Q: What does ML-r²SCAN+rVV10 give for I41/amd Sn(100) on I-42d CuGaSe2(103)?
A: The shortest distance across the interface is 2.62 Å.

Q: What does ML-r²SCAN with HSE06 band edges give for Ce at the Ga position in AsGa₂N (P4̄m2, tetragonal) (remark: further charges may be stable)?
A: The (1+/0) level's depth below the conduction band minimum is 0.36 eV.

Task: estimate the ML-hybrid DFT (HSE06) result for Pt at the Te position in Sc₂Se₂Te (Immm, orthorhombic) (remark: further charges may be stable).
Answer: (1+/0) level's depth below the conduction band minimum 1.17 eV

Task: estimate the ML-DFT (r2SCAN) result for Ga₂Pt₄Sr (P4₂/mnm, tetragonal).
Answer: imaginary part of the interband dielectric function at 5 eV 5.48